1. cubic HgMg₃BaTe₅ (space group P2₁3, #198), (100) slab: ML-r2SCAN+rVV10 ionisation energy 5.5 eV
2. monoclinic PuCsF₅ (space group C2/c, #15), (210) slab: ML-DFT (r2SCAN) ionisation energy 6.1 eV
3. rhombohedral SnGe₄Te₄Se (space group R3m, #160), (112̄0) slab: ML-r2SCAN+rVV10 ionisation energy 4.8 eV
4. trigonal OMo₂N₂S₂ (space group P3̄m1, #164), (0001) slab: ML-DFT (r2SCAN) ionisation energy 6.5 eV